Approximate values from a learned model (not first-principles results)

PtTi$_4$ (I4/m) / ML-DFT-r2SCAN / interband part of Im ε(ω) at a photon energy of 0.75 eV 61
Ag$_2$Co$_5$IrSiZn$_3$ (R3m) / ML-DFT-r2SCAN / interband part of Im ε(ω) at a photon energy of 0.75 eV 43.2
Nb$_4$P$_5$Zr (P4/mmm) / ML-DFT-r2SCAN / interband part of Im ε(ω) at a photon energy of 0.75 eV 46.8
FeHf$_4$Pd$_3$Sc$_4$ (P6/mmm) / ML-DFT-r2SCAN / interband part of Im ε(ω) at a photon energy of 0.75 eV 46.5
AsAu$_3$ (Pmm2) / ML-r²SCAN+rVV10 / interband part of Im ε(ω) at a photon energy of 0.75 eV 48.2
MnMoPd$_3$Pt$_{12}$V$_9$ (Pmmm) / ML-DFT-r2SCAN / interband part of Im ε(ω) at a photon energy of 0.75 eV 56
O$_7$Rh$_2$Y$_2$ (Fd$\bar{3}$m) / ML-DFT-r2SCAN / interband part of Im ε(ω) at a photon energy of 0.75 eV 6.4
As$_3$La$_6$P$_6$Sb (C2/m) / ML-DFT-r2SCAN / interband part of Im ε(ω) at a photon energy of 0.75 eV 8.8
InPd$_5$Sr (R$\bar{3}$) / ML-DFT-r2SCAN / interband part of Im ε(ω) at a photon energy of 0.75 eV 47.0
K3Ti8Nb31N34 (Cmmm) / ML-DFT-r2SCAN / interband part of Im ε(ω) at a photon energy of 0.75 eV 41.7
AlNbRh$_6$ (P4/mmm) / ML-DFT-r2SCAN / interband part of Im ε(ω) at a photon energy of 0.75 eV 50.0
Al$_4$Cu$_3$GaY$_2$ (P$\bar{4}$m2) / ML-DFT-r2SCAN / interband part of Im ε(ω) at a photon energy of 0.75 eV 34.7